Surrogate-model predictions

monoclinic HfO$_{2}$ (#14), pair made of a tungsten dopant on a hafnium site and a tellurium dopant on an oxygen site by estimated HSE06 hybrid DFT => complex binding energy for Te$_\text{O}$ (q = 0) + W$_\text{Hf}$ (q = +2) → (Te$_\text{O}$-W$_\text{Hf}$) (q = +2) (positive if bound) 0.88 eV
HfZrO4 (Pc), Hf on O's site next to Sb on Zr's site, an ordered alloy by estimated HSE06 hybrid DFT => complex binding energy for Hf$_\text{O}$ (q = +2) + Sb$_\text{Zr}$ (q = +1) → (Hf$_\text{O}$-Sb$_\text{Zr}$) (q = +3) (positive if bound) 1.25 eV
bixbyite In$_{2}$O$_{3}$, pair made of a titanium dopant on an indium site and a gallium dopant on an oxygen site by estimated HSE06 hybrid DFT => complex binding energy for Ga$_\text{O}$ (q = +5) + Ti$_\text{In}$ (q = +1) → (Ga$_\text{O}$-Ti$_\text{In}$) (q = +6) (positive if bound) -0.81 eV
alpha-quartz GeO$_{2}$ (#152), pair made of a strontium dopant on a germanium site and a chlorine dopant on an oxygen site by ML-HSE06 hybrid DFT => complex binding energy for Cl$_\text{O}$ (q = +1) + Sr$_\text{Ge}$ (q = +2) → (Cl$_\text{O}$-Sr$_\text{Ge}$) (q = +3) (positive if bound) 0.4 eV